Compound & Space group & System & Theory & Remark & Result \\
\hline
Ti$_{3}$V$_{2}$N & Cmmm, #65 & - & ML-r²SCAN & - & bulk modulus 146 GPa \\
Ga$_{2}$O$_{3}$ (gallia) & R-3c, #167 & interstitial hydrogen atom & ML-r²SCAN with HSE06 band edges & further charges may be stable & transition level above valence band (+1/0) 4.6 eV \\